Estimates, from a fitted model

Columns: ML-estimated static dielectric constant; ML-estimated atomic volume [Å³]
InRuTaO6, 24.0 11.66
Sr5Ta1.78Nb2.22O15, 36.0 13.42
Ca3O9SrTa2, 21.3 13.58
ScHg2TaO6, 33.3 12.88
Y10S14O, 15.7 21.8
AsCrO6Rb, 7.7 15.84
La0.76Y1.24O3, 17.9 15.73
Ba8Sr4LaSbO16, 19.5 19.09